Approximate values: calculated results with some random noise added.

The predicted E$_b$ (positive = bound) for neutral defects for a $\mathrm{V_{Ga}}$-$\mathrm{Mg_{Zn}}$ pair in InGaZnO$_4$ (No. 10, chemically ordered alloy) (remark: the host may rearrange around Mg_Zn–v_Ga(0); the host may rearrange around v_Ga(0); v_Ga can rearrange into a lower defect), using approximate DFT-HSE06, is -0.19 eV.
Method: approximate DFT-HSE06; property: E$_b$ (positive = bound) for neutral defects; structure: P on C's site next to interstitial O in 4H-SiC (P63mc); value: about -0.36 eV.
At the approximate DFT-HSE06 level, the E$_b$ (positive = bound) for neutral defects for a $\mathrm{H_{i}}$-$\mathrm{Zn_{Al}}$ pair in AlN is about 4.43 eV.
The approximate DFT-HSE06 data give the E$_b$ (positive = bound) for neutral defects for Ge on Ga's site next to Si on Ga's site in wurtzite GaN (P63mc) as about -0.1 eV.
Entry for a $\mathrm{In_{Zn}}$-$\mathrm{F_{O}}$ pair in ZnO: approximate DFT-HSE06 E$_b$ (positive = bound) for neutral defects = about -0.8 eV.
Property: E$_b$ (positive = bound) for neutral defects; system: a $\mathrm{H_{i}}$-$\mathrm{Si_{Hf}}$ pair in HfO$_2$ (No. 29); approximate DFT-HSE06 value: about 1.4 eV.
Q: What is the approximate DFT-HSE06 E$_b$ (positive = bound) for neutral defects for a $\mathrm{Mg_{Ga}}$-$\mathrm{Hf_{Ga}}$ pair in β-Ga$_2$O$_3$? A: about 4.0 eV.
Estimated E$_b$ (positive = bound) for neutral defects for C on O's site next to Si on Ga's site in β-Ga2O3 (C2/m) (approximate DFT-HSE06): about 0.54 eV.
The value we adopt for the approximate DFT-HSE06 E$_b$ (positive = bound) for neutral defects of a $\mathrm{La_{Zr}}$-$\mathrm{F_{O}}$ pair in monoclinic ZrO$_2$ (No. 14) is about 4.50 eV.
Modelling a $\mathrm{Ga_{Ge}}$-$\mathrm{As_{Ge}}$ pair in rutile GeO$_2$ with approximate DFT-HSE06, one finds that the E$_b$ (positive = bound) for neutral defects is 4.38 eV.
Based on approximate DFT-HSE06, the E$_b$ (positive = bound) for neutral defects for Ga on Mg's site next to a vacancy of Mg in MgO (Fm-3m) is estimated at about 6.01 eV.
Using approximate DFT-HSE06, we find that the E$_b$ (positive = bound) for neutral defects for a $\mathrm{V_{O}}$-$\mathrm{Ti_{In}}$ pair in bixbyite In$_2$O$_3$ is about 0.25 eV.
Applied to a $\mathrm{V_{O}}$-$\mathrm{Na_{Mg}}$ pair in MgO, approximate DFT-HSE06 gives the E$_b$ (positive = bound) for neutral defects as 4.36 eV.
In the approximate DFT-HSE06 description of a $\mathrm{N_{O}}$-$\mathrm{N_{O}}$ pair in zircon (ZrSiO$_4$), the E$_b$ (positive = bound) for neutral defects is 1.24 eV.
Next is a $\mathrm{F_{O}}$-$\mathrm{Al_{La}}$ pair in hexagonal La$_2$O$_3$ (remark: a level of F_O(0) may be missing), where approximate DFT-HSE06 puts the E$_b$ (positive = bound) for neutral defects at about 0.7 eV.
The approximate DFT-HSE06 number for the E$_b$ (positive = bound) for neutral defects of a $\mathrm{Sn_{C}}$-$\mathrm{Si_{C}}$ pair in C (No. 227) is about -3.85 eV.
According to approximate DFT-HSE06, the E$_b$ (positive = bound) for neutral defects for a $\mathrm{H_{i}}$-$\mathrm{Cl_{O}}$ pair in cuprite Cu$_2$O equals about 2.16 eV.
